Learned estimates of DFT results (not first-principles results):

compound & method & remark & result \\
\hline
Al0.125In0.875P/Al0.75In0.25As heterojunction, coherently strained to (001)-oriented InP & ML-HSE06 + SOC & this method failed a lab check & conduction band offset ΔE_c (positive if lower in In0.875Al0.125P) 0.4 eV \\
In0.0625Al0.9375N/Mg0.125Cd0.125Zn0.75O on Mg0.125Zn0.875O(10−10) & ML-HSE06 + SOC & this method failed a lab check & conduction band offset ΔE_c (positive if lower in In0.0625Al0.9375N) -1.3 eV \\
In0.125Ga0.875As0.5P0.5/GaSb0.5As0.5 heterojunction, coherently strained to (110)-oriented GaAs0.875P0.125 & ML-HSE06 + SOC & this method failed a lab check & conduction band offset ΔE_c (positive if lower in In0.125Ga0.875As0.5P0.5) -0.1 eV \\
Zn0.125Mg0.875Se0.875Te0.125/Hg0.1875Zn0.0625Cd0.3125Mg0.4375S0.75Se0.25 heterojunction, coherently strained to (001)-oriented InP & ML-HSE06 + SOC & this method failed a lab check & conduction band offset ΔE_c (positive if lower in Zn0.125Mg0.875Se0.875Te0.125) -0.9 eV \\
Ga0.125In0.875As/GaSb0.25As0.75 heterojunction, coherently strained to (110)-oriented AlP0.6875Sb0.3125 & ML-HSE06 + SOC & this method failed a lab check & conduction band offset ΔE_c (positive if lower in In0.875Ga0.125As) 0.5 eV \\
Ga0.25In0.75As/In0.5Al0.5As0.1875Sb0.8125 heterojunction, coherently strained to (001)-oriented AlAs0.25Sb0.75 & ML-HSE06 + SOC & this method failed a lab check & conduction band offset ΔE_c (positive if lower in In0.75Ga0.25As) 1.1 eV \\
In0.25Al0.6875Ga0.0625As/In0.375Al0.625As0.5P0.5 on InP(001) & ML-HSE06 + SOC & this method failed a lab check & conduction band offset ΔE_c (positive if lower in In0.25Al0.6875Ga0.0625As) -0.1 eV \\
Sn0.125Ge0.875/Ge0.53125Si0.46875 heterojunction, coherently strained to (001)-oriented GaAs & ML-HSE06 + SOC & this method failed a lab check & conduction band offset ΔE_c (positive if lower in Ge0.875Sn0.125) -0.1 eV \\
InSb0.375P0.625/In0.125Al0.6875Ga0.1875Sb heterojunction, coherently strained to (110)-oriented InAs & ML-HSE06 + SOC & this method failed a lab check & conduction band offset ΔE_c (positive if lower in InP0.625Sb0.375) 0.9 eV \\
InP/In0.25Al0.75As0.5625Sb0.4375 heterojunction, coherently strained to (001)-oriented In0.125Al0.875Sb & ML-HSE06 + SOC & this method failed a lab check & conduction band offset ΔE_c (positive if lower in InP) 0.7 eV \\
Ge0.59375Si0.40625/In0.3125Al0.125Ga0.5625P heterojunction, coherently strained to (001)-oriented GaAs & ML-HSE06 + SOC & this method failed a lab check & conduction band offset ΔE_c (positive if lower in Si0.40625Ge0.59375) 0.4 eV \\
Cd0.5625Zn0.4375S/GaAs heterojunction, coherently strained to (001)-oriented InP & ML-HSE06 + SOC & this method failed a lab check & conduction band offset ΔE_c (positive if lower in Zn0.4375Cd0.5625S) -0.1 eV \\
Al0.125In0.875As/GaP0.3125As0.6875 heterojunction, coherently strained to (001)-oriented In0.125Ga0.875As & ML-HSE06 + SOC & this method failed a lab check & conduction band offset ΔE_c (positive if lower in In0.875Al0.125As) 0.5 eV \\
AlAs/GaP0.4375As0.5625 heterojunction, coherently strained to (001)-oriented GaAs & ML-HSE06 + SOC & this method failed a lab check & conduction band offset ΔE_c (positive if lower in AlAs) 0.2 eV \\
Mg0.5625Hg0.4375Se/GaAs heterojunction, coherently strained to (001)-oriented InP & ML-HSE06 + SOC & this method failed a lab check & conduction band offset ΔE_c (positive if lower in Hg0.4375Mg0.5625Se) 0.2 eV \\
GaP0.875As0.125/Ga0.6875In0.3125As heterojunction, coherently strained to (110)-oriented Si0.8125Ge0.1875 & ML-HSE06 + SOC & this method failed a lab check & conduction band offset ΔE_c (positive if lower in GaAs0.125P0.875) -0.4 eV \\
GaSb0.6875P0.3125/In0.25Al0.75As0.25Sb0.75 heterojunction, coherently strained to (001)-oriented Al0.75Ga0.25P & ML-HSE06 + SOC & this method failed a lab check & conduction band offset ΔE_c (positive if lower in GaP0.3125Sb0.6875) -0.3 eV \\
Cd0.5625Hg0.4375Te/Mg0.6875Hg0.3125Te heterojunction, coherently strained to (001)-oriented CdTe & ML-HSE06 + SOC & this method failed a lab check & conduction band offset ΔE_c (positive if lower in Hg0.4375Cd0.5625Te) 0.7 eV \\
InP/Zn0.75Mg0.25Se0.1875Te0.8125 heterojunction, coherently strained to (001)-oriented GaSb & ML-HSE06 + SOC & this method failed a lab check & conduction band offset ΔE_c (positive if lower in InP) 0.9 eV \\
Zn0.75Cd0.25S0.75Te0.25/MgSe0.1875S0.8125 heterojunction, coherently strained to (001)-oriented InP & ML-HSE06 + SOC & this method failed a lab check & conduction band offset ΔE_c (positive if lower in Zn0.75Cd0.25S0.75Te0.25) 0.8 eV \\
InAs/GaSb0.8125P0.1875 heterojunction, coherently strained to (001)-oriented GaP & ML-HSE06 + SOC & this method failed a lab check & conduction band offset ΔE_c (positive if lower in InAs) 0.6 eV \\
Al0.9375Ga0.0625As0.75Sb0.25/In0.5Al0.5As0.4375P0.5625 heterojunction, coherently strained to (001)-oriented In0.75Ga0.25As & ML-HSE06 + SOC & this method failed a lab check & conduction band offset ΔE_c (positive if lower in Al0.9375Ga0.0625As0.75Sb0.25) 0.0 eV \\
GaAs/Mg0.1875Zn0.8125Se heterojunction, coherently strained to (001)-oriented GaAs & ML-HSE06 + SOC & this method failed a lab check & conduction band offset ΔE_c (positive if lower in GaAs) 0.1 eV \\
Ge0.9375Si0.0625/Ge0.21875Si0.78125 heterojunction, coherently strained to (001)-oriented Si0.6875Ge0.3125 & ML-HSE06 + SOC & this method failed a lab check & conduction band offset ΔE_c (positive if lower in Si0.0625Ge0.9375) -0.4 eV \\